Neural-network predictions for materials that may not exist (not first-principles results).

When the (100) surface of InAl7N12 [Pc] is calculated with ML-r2SCAN, the surface energy per unit area is 1.49 J/m^2.
When Cs2Y4PuTi3O16 [P-1] is calculated with ML-r2SCAN+U, the compression modulus is 59 GPa.
When the Ga (010)/single-layer SnS2 contact is calculated with ML-r2SCAN+rVV10 with HSE06 band edges (remark: this method failed a lab check), the n-type barrier height is 0.77 eV.
We ran ML-r2SCAN+rVV10 on C9H10AgNO2 [R3m, #160] and found that its heat of formation is -0.16 eV atom⁻¹.
When ordered BeFeGe0.5Si0.5O4 [R3, #146] (at T = 300 K) is calculated with ML-r2SCAN+U, the κL (isotopically pure) is 11.6 W/(m K).
We ran ML-r2SCAN on ScTaNi4Al2 [P4/mmm] and found that its shear modulus is 68 GPa.
When PdCuBe4 [I422, #97] is calculated with ML-r2SCAN, the bulk resistivity at room temperature is 10.2 μΩ·cm.
When a neutral N-site vacancy in C28H24N6 [P-1, #2] (under nitrogen-rich conditions) is calculated with ML-r2SCAN+rVV10, the E_f is 1.25 eV.
We ran ML-r2SCAN on Ba8AuZn2 [C2/m] and found that its plasma frequency ωp is 1.53 eV.
When amorphous SiO2/HfO2 with an oxide layer of 50% La and 50% Rb is calculated with ML-r2SCAN (remark: a learned potential made the glass; this method failed a lab check; the HfO2 is largely crystalline), the ΔVth is -1.364 V.
We ran ML-r2SCAN+rVV10 with HSE06 band edges on the Ag (110)/single-layer Bi2Se3 contact (remark: this method failed a lab check) and found that its n-type barrier height is -0.89 eV.
When amorphous Zn-Mg-Si-Na-O (cation ratio Zn:Mg:Si:Na = 36:32:24:8) is calculated with ML-r2SCAN+rVV10 (remark: a learned potential made the glass), the density ρ is 3.63 g cm⁻³.